Machine-learning estimates, not calculations

Task: estimate the ML-estimated r2SCAN+rVV10 result for hexagonal YSi2(10-11) on a Sr3BiN(110) substrate (remark: this method failed a lab check: work of separation).
Answer: work of separation 0.73 J/m²

Task: estimate the ML-estimated r2SCAN+rVV10 result for Ba2PCl(0001) on a monoclinic ZrO2(110) substrate.
Answer: work of separation 0.42 J/m²

Q: What does ML-estimated r2SCAN+rVV10 give for the Pt(001)/TiSi(210) (FeB type) interface (remark: this method has passed no lab check, and failed one on pairs that react)?
A: The work of separation is 4.73 J/m².

Task: estimate the ML-estimated r2SCAN+rVV10 result for BaPd(111) on a Sr2GeSe4(100) substrate (remark: this method failed a lab check: work of separation).
Answer: work of separation 1.13 J/m²

Q: What does ML-estimated r2SCAN+rVV10 give for Mo3Ge(100) on a ScTaO4(010) substrate (remark: this method failed a lab check: work of separation)?
A: The work of separation is 1.67 J/m².

Task: estimate the ML-estimated r2SCAN+rVV10 result for MnF2(110) on a MgGeN2(100) substrate.
Answer: work of separation 1.42 J/m²

Task: estimate the ML-estimated r2SCAN+rVV10 result for Ca2Ta2O7(100) on a SrWO4(112) substrate.
Answer: work of separation 1.16 J/m²

Task: estimate the ML-estimated r2SCAN+rVV10 result for CaAg(111) on an As2SO6(001) substrate (remark: this method failed a lab check: work of separation).
Answer: work of separation 1.04 J/m²

Task: estimate the ML-estimated r2SCAN+rVV10 result for Pm-3m SmRh(100) on I-42d ZnGeAs2(110) (remark: this method failed a lab check: work of separation).
Answer: work of separation 2.65 J/m²

Task: estimate the ML-estimated r2SCAN+rVV10 result for SiTe2(10-10) on a Zn2V2O7(110) substrate (remark: this method failed a lab check: work of separation).
Answer: work of separation 0.34 J/m²

Q: What does ML-estimated r2SCAN+rVV10 give for HfTe2(0001) on a TiRu(111) substrate?
A: The work of separation is 1.66 J/m².

Task: estimate the ML-estimated r2SCAN+rVV10 result for YCo5(0001) on a CsO(010) substrate (remark: this method failed a lab check: work of separation).
Answer: work of separation 1.78 J/m²

Task: estimate the ML-estimated r2SCAN+rVV10 result for Pt(100) on a Mo3Si(110) substrate.
Answer: work of separation 5.5 J/m²

Task: estimate the ML-estimated r2SCAN+rVV10 result for I41md NbAs(101) on Pnma LaYO3(001) (remark: this method failed a lab check: work of separation).
Answer: work of separation 2.1 J/m²

Q: What does ML-estimated r2SCAN+rVV10 give for Mo5Ge3(101) on an Os(0001) substrate?
A: The work of separation is 4.9 J/m².

Task: estimate the ML-estimated r2SCAN+rVV10 result for Na(100) on a NaH(100) substrate (remark: this method failed a lab check: work of separation).
Answer: work of separation 0.22 J/m²

Q: What does ML-estimated r2SCAN+rVV10 give for TaB2(0001) on a LiCl(100) substrate (remark: this method failed a lab check: work of separation)?
A: The work of separation is 0.37 J/m².

Task: estimate the ML-estimated r2SCAN+rVV10 result for SrCN2(01-12) on a BaHfN2(001) substrate.
Answer: work of separation 0.81 J/m²

Q: What does ML-estimated r2SCAN+rVV10 give for WC(10-11) on a FeCo(110) substrate?
A: The work of separation is 4.44 J/m².

Task: estimate the ML-estimated r2SCAN+rVV10 result for Ni3C(10-14) on a SiC(100) [F-43m] substrate (remark: this method failed a lab check: work of separation).
Answer: work of separation 5.47 J/m²

Q: What does ML-estimated r2SCAN+rVV10 give for Bi(0001) on a RuGa2(001) substrate (remark: this method failed a lab check: work of separation)?
A: The work of separation is 1.48 J/m².

Task: estimate the ML-estimated r2SCAN+rVV10 result for C2/m Pt3Si(10-1) on Pm-3m SrTiO3(110) (remark: this method failed a lab check: work of separation).
Answer: work of separation 1.44 J/m²

Task: estimate the ML-estimated r2SCAN+rVV10 result for Pa(110) on a Cr5B3(101) substrate.
Answer: work of separation 5.31 J/m²

Task: estimate the ML-estimated r2SCAN+rVV10 result for TiB2(0001) on a Sb2AsS2(20-1) substrate (remark: this method failed a lab check: work of separation).
Answer: work of separation 3.56 J/m²

Task: estimate the ML-estimated r2SCAN+rVV10 result for Na(111) on a NiAs(10-10) substrate.
Answer: work of separation 1.54 J/m²

Task: estimate the ML-estimated r2SCAN+rVV10 result for I4/mcm Mo2B(211) on Pm-3m CsAu(110) (remark: this method failed a lab check: work of separation).
Answer: work of separation 1.26 J/m²

Task: estimate the ML-estimated r2SCAN+rVV10 result for Hf(0001) on La-ended La2SiO5(010) (X1 oxyorthosilicate structure) (remark: this method failed a lab check: a work of adhesion's change between two substrates).
Answer: work of separation 1.86 J/m²

Q: What does ML-estimated r2SCAN+rVV10 give for FeNi(100) on a SrO(100) substrate (remark: this method failed a lab check: work of separation)?
A: The work of separation is 1.58 J/m².

Task: estimate the ML-estimated r2SCAN+rVV10 result for NdCd(100) on a Ga2AsP(112) [zincblende (110)] substrate (remark: this method failed a lab check: work of separation).
Answer: work of separation 2.22 J/m²

Q: What does ML-estimated r2SCAN+rVV10 give for I4/mmm WSi2(001) on I4/mcm Mo5Si3(110)?
A: The work of separation is 3.85 J/m².

Task: estimate the ML-estimated r2SCAN+rVV10 result for CuAu3(110) on an In(110) substrate.
Answer: work of separation 2.28 J/m²

Task: estimate the ML-estimated r2SCAN+rVV10 result for I4/m Ti5Te4(110) on Pmmn Cu3Sn(100).
Answer: work of separation 1.04 J/m²